Surrogate-model predictions

ML-predicted r²SCAN+rVV10 run on R-3m KLaTe2 (10-14)/Pmn21 AgCd2GaS4 (100) stack finished: ideal work of separation (W_sep) = 0.88 J m-2